These calculated values have been blurred a little, so none is exact.

In this work, the activation energy for diffusion (Ea) for the Mn–vacancy pair moving on the Mo sublattice in Mo (Im-3m, cubic, bcc) at the approximate r²SCAN level is about 4.76 eV.
The approximate r²SCAN prediction for the activation energy for diffusion (Ea) of Sn migration by the vacancy mechanism in Co (P63/mmc, hcp, on Co's site, paired with a vacancy of Co) is 2.9 eV.
The predicted activation energy for diffusion (Ea) for the Sn–vacancy pair moving on the Mo sublattice in Mo (Im-3m, cubic, bcc), using approximate r²SCAN, is 3.69 eV.
Going by approximate r²SCAN, the activation energy for diffusion (Ea) for the Zr–vacancy pair moving on the Cu sublattice in Cu (Fm-3m, cubic, fcc) should be 2.1 eV.
